Approximate values from a learned model for materials that may not exist

Crystal  Method  Remark  Density [g/cm³]
amorphous Al42.5O44.8N12.6  ML-r²SCAN+rVV10  a learned potential made the glass  3.1